Machine-learning estimates, not calculations

Fm-3m Rb2SnCl6(100) on Aea2 Si2CN4(100); ML-estimated r2SCAN+rVV10; work of separation: 0.33 J/m²
R32 Ni3Se2(10-11) on P63/mmc MoTe2(0001); ML-estimated r2SCAN+rVV10 (remark: this method failed a lab check: work of separation); work of separation: 0.45 J/m²